Approximate values from a learned model for possibly hypothetical materials (not simulated directly).

film of a-Dy0.6Hf0.4O1.7 on SiGe | ML-r²SCAN with hybrid band edges, after melting in r²SCAN (remark: this method failed a lab check; 4f levels left out) | conduction band offset (insulator relative to the semiconductor) 2.09 eV
Au3Ir on an a-SiO2 substrate | ML-DFT-r2SCAN (remark: a learned potential made the glass; this method failed a lab check) | effective work function 4.83 eV